Estimates, from a fitted model

For each compound: ML-estimated enthalpy of formation [eV atom⁻¹]; ML-estimated mean atomic volume [Å³]; ML-estimated bulk modulus [gigapascals]
SrNi(CO₃)₂: -2.00 11.1 90
Pr₃ScO₆: -3.81 15.2 140
CaBi3: -0.47 30 44
ScO: -3.18 11.3 170
Ce₂TeSe₃O₁₂: -1.93 15.2 47
MgI₄(ClO)₂: -0.79 28 18
YSbCo₄: -0.34 14.8 140
Ti3Sb4: -0.58 21 80